Properties predicted by machine learning for known or invented materials (not first-principles results)

## hexagonal Al$_5$ZrGe$_2$ (space group P6$_4$22)
ML-r2SCAN results
second-order elastic constant C$_{44}$: 56.7 GPa

## cubic Hf$_5$Se$_8$ (space group Fm$\bar{3}$m)
ML-r2SCAN results
second-order elastic constant C$_{44}$: 34.3 GPa

## Rh5Ni3 (space group Cmmm)
ML-r2SCAN results
second-order elastic constant C$_{44}$: 157.6 GPa

## orthorhombic Y$_3$Cu$_2$Ge$_3$ (space group Cmcm)
ML-r2SCAN results
second-order elastic constant C$_{44}$: 59.3 GPa